Output of a DFT surrogate (not first-principles results)

ML-DFT-r2SCAN gives Co2Ga (space group No. 62) a single-crystal elastic constant C12 of 139 GPa.